compound & symmetry & theory & remark & estimated optical absorption onset relative to E$_g$ [eV] \\
\hline
cubic O12 Rb4 Sr1 U3 & F$\bar{4}$3m & ML-r2SCAN shifted to the HSE06 gap & - & 0.342 \\
AgReF6 & P42/mcm & ML-r2SCAN shifted to the HSE06 gap & - & 0.083 \\
monoclinic ordered Cu$_2$Sn$_{0.5}$Ge$_{0.5}$ & P2$_1$/c & ML-r2SCAN shifted to the HSE06 gap & - & 0.352 \\
tetragonal F6 Ho1 Na1 Rb2 & I4/m & ML-r2SCAN shifted to the HSE06 gap & 4f levels left out & 0.130 \\
triclinic C$_{30}$H$_{28}$CuN$_8$Se$_6$S$_2$ & P$\bar{1}$ & ML-r2SCAN+rVV10 shifted to the HSE06 gap & - & 0.239 \\
monoclinic ZnAs$_2$ & - & ML-r2SCAN shifted to the HSE06 gap & - & 0.103 \\
NaLiHfF6 & P-31c & ML-r2SCAN shifted to the HSE06 gap & - & 0.086 \\
monoclinic S6 Sn2 Te1 & C2/m & ML-r2SCAN+rVV10 shifted to the HSE06 gap & - & 0.582 \\
cubic Ba3 O12 Te2 Zn3 & Ia$\bar{3}$d & ML-r2SCAN shifted to the HSE06 gap & - & 0.361 \\
ThSe2 & P-3m1 & ML-r2SCAN shifted to the HSE06 gap with spin–orbit coupling & - & 0.406 \\
monoclinic Bi1 In1 Ru2 S6 & P2$_1$/m & ML-r2SCAN shifted to the HSE06 gap & - & 0.220 \\
Rb2KLaAs2 & Ibam & ML-r2SCAN+rVV10 shifted to the HSE06 gap & - & 0.531 \\